K6AcCeNp4Se12 (space group P-1, triclinic) by ML-r2SCAN+rVV10 → estimated lowest direct bandgap 0.78 eV
Rh3AlO6 (space group Cm) by ML-hybrid DFT (HSE06) → estimated lowest direct bandgap 2.65 eV
lanthanum stannate pyrochlore by ML-GW (G0W0@r2SCAN) → estimated lowest direct bandgap 5.08 eV
RaSn2(OH)6 (space group Pmmm, orthorhombic) by ML-DFT (r2SCAN) → estimated lowest direct bandgap 2.61 eV